We used a machine-learned model to estimate what the named method would give for every value below; these are not calculations or measurements. Some random noise has been added.

When the Zn (0001)/LiGaO2 (100) (β-NaFeO2 structure) junction incorporating Si impurities at 3.2e14 cm⁻² (remark: this method failed a lab check: a work of adhesion's change between two substrates) is treated with ML-estimated r2SCAN+rVV10, the relaxed work of adhesion is about 1.1 J/m².
As for Sn (100)/Ti-terminated Ti5Si3 (0001) (Mn5Si3 structure) with H at 1/2 monolayer coverage between film and substrate (remark: this method has passed no lab check, and failed one on pairs that react), the work of separation after relaxation with ML-estimated r2SCAN+rVV10 comes out at about 1.79 J/m².
The binding energy (neutral defects, positive means attraction) that ML-estimated HSE06 assigns to La on Ge's site next to Mo on Ge's site in diamond-cubic Ge (Fd-3m) is 1.99 eV.
ML-estimated r2SCAN segregation energy (best interface site versus semiconductor bulk, negative values favour pile-up) for the vanadium interstitial located at the Si (110)/Mg (hcp) boundary (remark: an idealized interface): about -1.02 eV.
